Learned estimates of DFT results (not first-principles results)

When the Ti-Co-Pd-Ru compound TiCo2PdRu2 (P-6m2, hexagonal) is calculated with ML-r2SCAN, the real relative permittivity (n² − k²) at 633 nm is -1. When the Cu-Pd-Al compound Cu2Pd8Al (Immm, orthorhombic) is calculated with ML-r2SCAN, the real relative permittivity (n² − k²) at 633 nm is -10. When the Sc-Zr-Cu compound Sc3ZrCu4 (P4/mmm, tetragonal) is calculated with ML-r2SCAN, the real relative permittivity (n² − k²) at 633 nm is -3. When the Nb-Fe-Mn compound NbFe4Mn (F-43m, cubic) is calculated with ML-r2SCAN, the real relative permittivity (n² − k²) at 633 nm is -1. When the Sr-Hf-Ga-Ni compound SrHf2Ga4Ni4 (Fm-3, cubic) is calculated with ML-r2SCAN, the real relative permittivity (n² − k²) at 633 nm is 2. When the W-Al compound W4Al (I4/m, tetragonal) is calculated with ML-r2SCAN, the real relative permittivity (n² − k²) at 633 nm is 10. We ran ML-r2SCAN on the Zr-Co-Cu compound Zr9Co8Cu11 (R3m, rhombohedral) and found that its real relative permittivity (n² − k²) at 633 nm is -1. We ran ML-r2SCAN on the Mg-Ir-Ga compound MgIr3Ga2 (P4/mmm, tetragonal) and found that its real relative permittivity (n² − k²) at 633 nm is 2. When Sc2Al3CoRe7Ir (R3m) is calculated with ML-r2SCAN, the real relative permittivity (n² − k²) at 633 nm is 3. We ran ML-r2SCAN on the Sr-Cu-In-Bi compound Sr2Cu4InBi3 (R3m, rhombohedral) and found that its real relative permittivity (n² − k²) at 633 nm is 6. When the Y-Au-In compound Y11Au4In9 (Cmmm, orthorhombic) is calculated with ML-r2SCAN, the real relative permittivity (n² − k²) at 633 nm is 0. When La4NiRh (C2/c) is calculated with ML-r2SCAN, the real relative permittivity (n² − k²) at 633 nm is -4. When the Ag-Ca-Zn compound AgCaZn2 (Pmma, orthorhombic) is calculated with ML-r2SCAN, the real relative permittivity (n² − k²) at 633 nm is -13. When the Zr-In-Bi compound Zr6InBi2 (P-62m, hexagonal) is calculated with ML-r2SCAN, the real relative permittivity (n² − k²) at 633 nm is -2. We ran ML-r2SCAN on the Ca-Ti compound CaTi11 (P6/mmm, hexagonal) and found that its real relative permittivity (n² − k²) at 633 nm is -1. When the nickel palladium telluride NiPdTe3 (Pm, monoclinic) is calculated with ML-r2SCAN, the real relative permittivity (n² − k²) at 633 nm is -10.